Approximate values from a learned model for known or invented materials:

According to ML-r2SCAN, Na4V2O7 (C2/c) has a shear modulus of 24.3 GPa.
According to ML-r2SCAN, strontium orthogermanate (No. 122) has a shear modulus of 30.5 GPa.
According to ML-PBEsol, ScCoB2 (Pmn21) has a shear modulus of 148 GPa.
At the ML-r2SCAN level, ZnSc$_{5}$GaIn$_{4}$O$_{16}$ (No. 12) shows a shear modulus of 64 GPa.
At the ML-r²SCAN+rVV10 level, C$_{13}$H$_{10}$F$_{2}$N$_{2}$O$_{3}$ (No. 2) shows a shear modulus of 5.9 GPa.
At the ML-r2SCAN level, SrPt$_{4}$In (No. 216) shows a shear modulus of 50 GPa.
According to ML-r²SCAN+rVV10, Y4CoSc3Mo4O24 (Cc) has a shear modulus of 67 GPa.
At the ML-r²SCAN+rVV10 level, Na$_{3}$Zn$_{2}$CoSnHg$_{3}$ (No. 70) shows a shear modulus of 15.3 GPa.
At the ML-PBEsol level, Sc$_{2}$Pt$_{2}$In$_{3}$Al (No. 8) shows a shear modulus of 46.5 GPa.
At the ML-r2SCAN level, sodium hexachlororhodate (No. 163) shows a shear modulus of 8.8 GPa.
At the ML-r2SCAN level, Li$_{5}$NbO$_{4}$ (No. 2) shows a shear modulus of 73 GPa.
At the ML-r2SCAN level, BaMgTaN$_{3}$ (No. 63) shows a shear modulus of 63 GPa.
According to ML-r2SCAN, RbHf$_{3}$N$_{4}$ (No. 166) has a shear modulus of 101 GPa.
According to ML-r²SCAN+U, manganese(II) orthosilicate (No. 227) has a shear modulus of 79 GPa.
According to ML-PBEsol, Mn$_{4}$RuGa$_{5}$ (No. 83) has a shear modulus of 77 GPa.
At the ML-r2SCAN level, Mg2CuIrO6 (P-1) shows a shear modulus of 57 GPa.
At the ML-r2SCAN level, Ca$_{5}$Mn$_{9}$Si$_{3}$Ni$_{6}$Ru$_{4}$ (No. 187) shows a shear modulus of 52 GPa.
According to ML-r2SCAN, Mg3AlS2Cl7 (R-3) has a shear modulus of 10.6 GPa.
At the ML-r2SCAN level, SrNb2O6 (P-3m1) shows a shear modulus of 45.4 GPa.
According to ML-r2SCAN, Tl2BaSe2 (R-3m) has a shear modulus of 11.9 GPa.
According to ML-r2SCAN, Hf$_{4}$BN (No. 119) has a shear modulus of 90 GPa.
According to ML-r²SCAN+D4, GePbO$_{4}$ (No. 123) has a shear modulus of 85 GPa.
At the ML-r²SCAN+rVV10 level, Se$_{18}$H$_{32}$O$_{22}$B$_{2}$ (No. 2) shows a shear modulus of 8.5 GPa.
According to ML-r2SCAN, SrZnIn$_{6}$ (No. 123) has a shear modulus of 12.9 GPa.
At the ML-r²SCAN+rVV10 level, Sr3(AsO4)2 (R-3m) shows a shear modulus of 45.3 GPa.
According to ML-r2SCAN, Ca$_{7}$AmCrIn$_{7}$Si$_{9}$ (No. 1) has a shear modulus of 33.9 GPa.
According to ML-r²SCAN+rVV10, La$_{3}$GaP$_{4}$ (No. 156) has a shear modulus of 36.2 GPa.
At the ML-r²SCAN+rVV10 level, Mg$_{6}$Si$_{3}$Ge$_{3}$SbP$_{17}$ (No. 12) shows a shear modulus of 33.5 GPa.
According to ML-r²SCAN+rVV10, La$_{2}$Mg$_{3}$In$_{4}$Se$_{3}$S$_{9}$ (No. 4) has a shear modulus of 21.3 GPa.
According to ML-r2SCAN, MgCdO$_{3}$ (No. 62) has a shear modulus of 57 GPa.
According to ML-r²SCAN+U+rVV10, YAg$_{3}$Co$_{4}$O$_{12}$ (No. 204) has a shear modulus of 123 GPa.
At the ML-r2SCAN level, Hg$_{2}$CdS$_{3}$ (No. 9) shows a shear modulus of 14.9 GPa.